Surrogate-model predictions

cubic NaCl(100) deposited on rhombohedral Ba₃As₂O₈(01-12) / ML-r2SCAN+rVV10 / work of separation 0.5 J/m2
I41/amd YSi2(001) on I41/amd Sn(100) / ML-r2SCAN+rVV10 / work of separation 1.13 J/m2
tetragonal TiAl(001) deposited on tetragonal CoGa₃(001) / ML-r2SCAN+rVV10 / work of separation 4.66 J/m2
cubic ZrRu(110) deposited on orthorhombic CoGe₂(201) / ML-r2SCAN+rVV10 / work of separation 3.49 J/m2
Pm-3m Ni3Ge(110) on Pn-3m Cu2O(110) / ML-r2SCAN+rVV10 (remark: this method failed a lab check: work of separation) / work of separation 3.02 J/m2
hexagonal Cr₂AlC(10-10) deposited on cubic PbS(100) / ML-r2SCAN+rVV10 (remark: this method failed a lab check: work of separation) / work of separation 0.95 J/m2
C40 TaGe₂(10-10) deposited on monoclinic TaSb₂(10-1) / ML-r2SCAN+rVV10 / work of separation 1.59 J/m2
hexagonal Pr(0001) deposited on hexagonal ZnS(10-10) [4H polytype] / ML-r2SCAN+rVV10 (remark: this method failed a lab check: work of separation) / work of separation 1.91 J/m2
Pm-3m YPt3(110) on R-3m PtCoO2(01-12) / ML-r2SCAN+rVV10 / work of separation 2.49 J/m2
cubic KZnF₃(100) deposited on orthorhombic SrZrO₃(101) / ML-r2SCAN+rVV10 / work of separation 2.35 J/m2
β-Mo₂N(001) deposited on cubic GaSb(100) / ML-r2SCAN+rVV10 (remark: this method failed a lab check: work of separation) / work of separation 2.19 J/m2
fcc Pt(100) deposited on L12 VRh₃(100) / ML-r2SCAN+rVV10 / work of separation 5.75 J/m2